Formula	Space group	Method	CBM effective mass [m0]
Cs₄Rb₃NaBr₈	R3̄m, rhombohedral	ML-r²SCAN+rVV10	0.38
Fe₁₀H₁₈O₄	P1̄, triclinic	ML-r²SCAN+rVV10	8.2